Note: every value here is a machine-learned estimate of the named method's result; none was calculated or measured. Some random noise has been added.

The entry for a pair made of interstitial cobalt and interstitial tungsten in Si (elemental silicon) records the ML-predicted hybrid DFT (HSE06) binding energy (energy cost of separating the pair) for neutral pair from neutral constituents as 1.56 eV.
With exchange and correlation described by ML-predicted hybrid DFT (HSE06), the binding energy E$_{b}$ (isolated defects minus complex) for neutral pair from neutral constituents for a complex of an O dopant on a Ge site and H at an interstitial site in zinc blende Si$_{0.5}$Ge$_{0.5}$ (ordered arrangement of the alloy atoms) is 2.3 eV.
Note that the ML-predicted hybrid DFT (HSE06) binding energy (positive if they attract) (between neutral defects) for the Ru_Si–La_Si center in zinc-blende SiGe (ordered arrangement of the alloy atoms) is 0.8 eV.
In ML-predicted hybrid DFT (HSE06), the binding energy for neutral defects (positive = bound) associated with the (Co_i–V_Si) defect complex in elemental silicon is 3.3 eV.
Modelling one Li atom in an interstitial position added to a cluster of three Sn substituted next to a vacancy in germanium with ML-predicted hybrid DFT (HSE06), one finds that the trap binding energy (last interstitial only, all species neutral, positive if trapped) is about 1.1 eV.
Within ML-predicted hybrid DFT (HSE06), the pairing energy (positive means attraction) for neutral defects for the (Zr_{Ge} + Se_{Ge}) complex in zincblende SiGe (F-43m, no. 216, ordered alloy structure) comes to about 1.52 eV.
